Predictions of a model fitted to DFT for known or invented materials:

We ran ML-r2SCAN meta-GGA on InCe in P$\bar{6}$m2 and found that its bulk modulus is 48.8 GPa. When the (001) surface of RhF2 in P21/c (from the bulk band edges) is calculated with ML-r2SCAN meta-GGA, the VBM depth below vacuum is 6.36 eV. When Mo$_{8}$P$_{5}$ on Si(001), with segregated B is calculated with ML-r2SCAN with HSE06 band edges (remark: this method failed a lab check), the n-SBH is 0.57 eV. We ran ML-HSE06 hybrid DFT on a B dopant on a Ru site in RuSn$_{3}$S$_{4}$ in P6$_{3}$mc (remark: further charges may be stable) and found that its E(+/0) - E$_{VBM}$ is 0.39 eV. We ran ML-HSE06 hybrid DFT on Cd$_{2}$K$_{2}$CsCl$_{7}$ in P1 and found that its estimated band gap is 4.45 eV. When Sr$_{3}$C$_{16}$Cl$_{2}$ in R3m is calculated with ML-r2SCAN+rVV10, the heat of formation is -0.50 eV/atom. We ran ML-r2SCAN meta-GGA on AlLi$_{5}$S$_{4}$ in Pnma and found that its valence-band hole effective mass is 1.56 m_e. We ran ML-r2SCAN meta-GGA on a CoPt electrode on a-HfO$_{2}$ (remark: a learned potential made the glass; this method failed a lab check) and found that its effective work function of the metal on the dielectric is 4.81 eV. When a H interstitial defect in Ti$_{2}$O$_{3}$F$_{2}$ in C2/c is calculated with an ML model of the study of a defect (r2SCAN, against HSE06's band edges) (remark: further charges may be stable), the energy of formation of the defect with the Fermi energy at the gap centre, in the growth limit that favours it is -0.58 eV. We ran ML-r2SCAN+rVV10 on a (01$\bar{1}$8)-oriented surface of GaZnAsS in R3m and found that its surface energy is 0.77 J/m2. When Ti$_{2}$N on AlN(000$\bar{1}$) is calculated with ML-r2SCAN with HSE06 band edges (remark: this method failed a lab check), the n-SBH is 2.04 eV. We ran ML-HSE06 hybrid DFT on Sn on Bi's site in BaBi2O6 in P-31m (remark: further charges may be stable) and found that its E(0/-) - E$_{VBM}$ is 1.21 eV. When a-Hf$_{0.66}$Si$_{0.34}$ (2.567 g/cm3) is calculated with ML-r2SCAN+rVV10 (remark: a learned potential made the glass), the E$_{form}$ is -0.33 eV/atom. We ran ML-r2SCAN meta-GGA on Ta$_{2}$B on diamond(001) and found that its energy per unit interface area is 4.01 J/m2. We ran ML-r2SCAN meta-GGA on Sc$_{5}$Si$_{3}$ on Si(001), with segregated O and found that its energy per unit interface area is -0.42 J/m2. We ran ML-r2SCAN meta-GGA on crystalline PtSc on amorphous ZrO2 with 4.5 O/nm² between them (remark: a learned potential made the glass; this method failed a lab check) and found that its effective work function of the metal on the dielectric is 3.69 eV. When non-crystalline Sn$_{0.31}$Ti$_{0.25}$Se$_{0.44}$ is calculated with ML-r2SCAN+rVV10 (remark: a learned potential made the glass), the E-modulus is 38.8 GPa. When trigonal Ti$_{2}$O(0001)/monoclinic Y$_{2}$SiO$_{5}$(20$\bar{1}$) is calculated with ML-r2SCAN+rVV10 with HSE06 band edges (remark: this method failed a lab check), the n-SBH is 1.56 eV. We ran ML-r2SCAN+rVV10 on Bi$_{3}$Pd in Pnma and found that its estimated band gap is 0.00 eV. We ran ML-r2SCAN with HSE06 band edges on interstitial O in InVO4 in Cmcm (remark: further charges may be stable) and found that its E(+/0) - E$_{VBM}$ is 1.69 eV. When cubic NiAl(110)/hexagonal AlN(10$\bar{1}$0) is calculated with ML-r2SCAN+rVV10 with HSE06 band edges (remark: this method failed a lab check), the n-SBH is 2.94 eV. When a (010)-oriented surface of TiO$_{4}$C in Fdd2 is calculated with ML-r2SCAN meta-GGA, the VBM depth below vacuum is 8.18 eV. When C$_{7}$H$_{6}$ClNO$_{5}$ in P2$_{1}$ is calculated with ML-r2SCAN+rVV10 (remark: without LO-TO splitting), the highest-frequency Γ mode without LO–TO splitting is 3396 cm^-1. When the NaNbO$_{3}$/La$_{0.5}$Bi$_{0.5}$Sc$_{0.5}$In$_{0.5}$O$_{3}$ interface on a (001) AgNbO$_{3}$ substrate is calculated with an ML model of a dielectric-dependent hybrid + spin-orbit coupling (remark: this method failed a lab check), the valence band offset (NaNbO$_{3}$ relative to La$_{0.5}$Bi$_{0.5}$Sc$_{0.5}$In$_{0.5}$O$_{3}$) is -0.81 eV.